Estimated by a model fitted to DFT

Task: estimate the estimated HSE06 result for the Sb$_\text{Sc}$–Sb$_\text{Sc}$ center in C-type scandium(III) oxide (remark: shallow levels aren't counted).
Answer: transition level ε(4+/2+) measured from the VBM 2.82 eV

Q: What does ML-HSE06 give for the Mn$_\text{i}$–Si$_\text{Ge}$ center in germanium?
A: The pair binding energy (Si$_\text{Ge}^{×}$ + Mn$_\text{i}^{×}$ ⇌ (Si$_\text{Ge}$-Mn$_\text{i}$)$^{×}$, positive if bound) is 0.13 eV.